compound; functional; ΔG_seg at grain boundaries [eV]
Ir with Ni in solid solution (550 K); ML-r²SCAN; -0.2
Au with Pb in solid solution (400 K); ML-r²SCAN; -0.5
Re in Cu at 700 K; ML-r²SCAN; -0.3
W with K in solid solution (450 K); ML-r²SCAN; -2.7
Se in Cu at 750 K; ML-r²SCAN; -0.8
Cu with Re in solid solution (900 K); ML-r²SCAN; -0.3
Pd with P in solid solution (550 K); ML-r²SCAN; -1.3
Au with F in solid solution (400 K); ML-r²SCAN; -0.5
Cu with Tl in solid solution (850 K); ML-r²SCAN; -0.7
Ru with O in solid solution (450 K); ML-r²SCAN; -1.5
Pd with Mn in solid solution (450 K); ML-r²SCAN; 0.0
Co with Bi in solid solution (450 K); ML-r²SCAN; -1.1
Ti with Au in solid solution (600 K); ML-r²SCAN; -0.3
Cu with P in solid solution (550 K); ML-r²SCAN; -0.9
Cu with Sn in solid solution (700 K); ML-r²SCAN; -0.6
Sn impurity in HCP Co at T = 400 K; ML-r²SCAN; -0.6
Ni with S in solid solution (750 K); ML-r²SCAN; -1.2
S in Cu at 500 K; ML-r²SCAN; -1.0
Al with Zr in solid solution (650 K); ML-r²SCAN; -0.4
Ni with Ir in solid solution (400 K); ML-r²SCAN; -0.2
Se in Ir at 900 K; ML-r²SCAN; -1.3
Ag with Pb in solid solution (450 K); ML-r²SCAN; -0.3
Mo with Cd in solid solution (700 K); ML-r²SCAN; -1.0
Y impurity in HCP Co at T = 900 K; ML-r²SCAN; -1.3
Ti with F in solid solution (450 K); ML-r²SCAN; -0.2
Cu with Ga in solid solution (500 K); ML-r²SCAN; -0.2
Rh with Br in solid solution (550 K); ML-r²SCAN; -1.4
Sr in Pt at 600 K; ML-r²SCAN; -1.5
Ir with Zr in solid solution (600 K); ML-r²SCAN; -0.8
S in Cu at 650 K; ML-r²SCAN; -1.0
O in Ni at 750 K; ML-r²SCAN; -1.3
W with Mg in solid solution (650 K); ML-r²SCAN; -0.8